the interface between Au (001) and MgAl2O4 (001) (spinel structure) was studied in ML-r2SCAN+rVV10 with HSE06 band edges, where its electron barrier equals 3.78 eV.
non-crystalline silicon strontium tantalum oxynitride (Sr/(Si+Sr+Ta) = 0.22, Ta/(Si+Sr+Ta) = 0.16, N/(N+O) = 0.36) was studied in an ML model of a learned potential, where its density equals 4.09 g/cm³.
non-crystalline silicon gallium oxynitride (Ga/(Si+Ga) = 0.11, N/(N+O) = 0.4) was studied in ML-HSE06 (remark: a learned potential made the glass), where its estimated gap with tail states equals 4.36 eV.
Within ML-r2SCAN with hybrid band edges, amorphous Sm2O3 on InSb (remark: a learned potential made the glass; this method failed a lab check; 4f levels left out) is found to have an electron barrier of 2.74 eV.
Within ML-r2SCAN with hybrid band edges, the 4H-SiC/Nd0.6Ta0.4O1.5 interface (remark: a learned potential made the glass; this method failed a lab check; 4f levels left out) is found to have an electron barrier of 0.15 eV.
Within ML-HSE06, the triclinic K2PdS8O26(100) surface (P-1, triclinic) (from the bulk band edges) is found to have an ionization energy of 8.55 eV.
non-crystalline Sn0.72Zr0.18Sr0.1O1.9 was studied in ML-r2SCAN+rVV10 (remark: a learned potential made the glass), where its density equals 6.11 g/cm³.
trigonal Zr2O3 (P-3m1, trigonal) was studied in ML-HSE06, where its estimated band gap equals 0.00 eV.
the rhombohedral Ni8Cu3Mg4Pt2Ge2(0001) surface (R-3m, rhombohedral) was studied in ML-RPBE, where its adsorption energy of O by RPBE equals 0.63 eV.
Cs3Tc2OCl10 (I4/mmm) was studied in ML-r2SCAN+rVV10, where its shear modulus equals 8.8 GPa.
Within ML-r²SCAN, a neutral N vacancy in ScNbN2 (P4/mmm) (N-rich) is found to have a defect formation energy of 2.63 eV.
monoclinic Ga5IrGe3O15 (P2_1/m, monoclinic) (carriers: both) was studied in ML-HSE06 with spin-orbit coupling where it matters, over all directions, where its mean electron mass equals 0.33 m_e.
Within ML-LDA, orthorhombic Cu2SnTe3 (Imm2, orthorhombic) is found to have a shear modulus of 22.6 GPa.
the orthorhombic Ca5Au6(121) surface (Immm, orthorhombic) was studied in ML-r²SCAN, where its surface energy equals 0.69 J/m2.
Within ML-r²SCAN, non-crystalline Se0.41Sb0.39Te0.2 (remark: a learned potential made the glass) is found to have a static dielectric constant of 36.1.
cubic Ca4Bi3 (I-43d, cubic) was studied in ML-r2SCAN+rVV10, where its estimated band gap equals 0.00 eV.
Within ML-r²SCAN, triclinic C13H11CuN3O5S (P1, triclinic) is found to have an energy of formation of -0.25 eV/atom.
the cubic BaTe (100)/trigonal SrZn2As2 (10-11) interface was studied in ML-r2SCAN+rVV10 (remark: this method failed a lab check), where its work of separation equals 0.57 J/m².
cubic Ge6Fr2O (Fm-3m, cubic) was studied in ML-r²SCAN, where its energy of formation equals -0.33 eV/atom.
orthorhombic Cd2GeAs4 (001) contacted by orthorhombic LaRh (010) was studied in ML-r2SCAN+rVV10 with HSE06 band edges (remark: this method failed a lab check), where its electron barrier equals 0.47 eV.
Within ML-r²SCAN, the rhombohedral ThNH(0001) surface (R-3m, rhombohedral) is found to have an ionization energy of 4.41 eV.
Zn_{Cu} in monoclinic CuNbO3 (C2/m, monoclinic) (under the most favorable growth conditions for the defect) was studied in ML-r2SCAN with HSE06 band edges (remark: further charges may be stable), where its formation energy with Fermi level in mid gap equals 0.76 eV.
the hexagonal Ca3(BO3)P(10-11) surface (P6_3/mmc, hexagonal) (from the bulk band edges) was studied in ML-HSE06, where its ionization energy equals 3.55 eV.
trigonal TeS3 (P3_121, trigonal) was studied in ML-r2SCAN+rVV10, where its energy of formation equals 0.08 eV/atom.